# Learned estimates of DFT results (not first-principles results)

compound, space group, case, theory, remark, result
Ni₂In₃ on an AlGaAs₂ (001) substrate, -, -, ML-r²SCAN, -, specific interface energy γi 0.94 J m-2
TaMoN on a 4H-SiC (0001) substrate, -, -, ML-r²SCAN with HSE06 band edges, this method failed a lab check, electron barrier height 1.16 eV
LaZrNbO6, P21/c, -, ML-PBE0, -, static k value 25.7
α-Al, -, dilute Mn impurity, ML-r²SCAN, -, solution energy relative to the elemental solute -0.61 eV
bcc V (100) contact to chalcopyrite AgGaTe₂ (110), -, -, ML-r²SCAN+rVV10 with HSE06 band edges, this method failed a lab check, electron barrier height 0.34 eV
NiZnGe₄O₁₀, P1̄, -, ML-r²SCAN+U, -, bulk modulus 160 GPa
SrCo2O4, I41/a, -, ML-r²SCAN, -, r2SCAN-BTE orientationally averaged lattice thermal conductivity at 300 K in the isotopically pure limit 11.6 W/(m K)
strontium oxide SrO₂, P3₁21, -, ML-r²SCAN+rVV10, -, rigidity modulus 35.0 GPa
CdZn₈Al₂Mn₂S₈O₆, Cm, -, ML-r²SCAN, -, enthalpy of formation -1.47 eV atom⁻¹
1L ZrS₃ contacted by HfTe₂, -, -, ML-r²SCAN+rVV10, -, unrelaxed separation energy per unit area 0.26 J m-2
amorphous P₀.₉Ta₀.₁O₂.₅ on a GaAs substrate, -, -, ML-r²SCAN with hybrid band edges, a learned potential made the glass; this method failed a lab check, CBO (P₀.₉Ta₀.₁O₂.₅ − GaAs) 3.42 eV
La₃AsTe₂, Immm, (001) slab, ML-r²SCAN+rVV10, -, surface energy σ 0.78 J m-2
rubidium yttrium fluoride Rb₃YF₇, P2₁2₁2₁, -, ML-r²SCAN, -, electron effective mass m* 17.9 m₀
MnLaSrBaSiHF₄, R3m, -, ML-r²SCAN, -, electron effective mass m* 1.45 m₀
"LaScO₃/NaTa₀.₅Sb₀.₅O₃ heterojunction, strained to SrTiO₃ (001)", -, -, an ML model of a dielectric-dependent hybrid with spin–orbit coupling, this method failed a lab check, VBO (LaScO₃ − NaTa₀.₅Sb₀.₅O₃) 0.65 eV
omega-Hf, -, dilute Al impurity, ML-r²SCAN, -, solution energy relative to the elemental solute -0.53 eV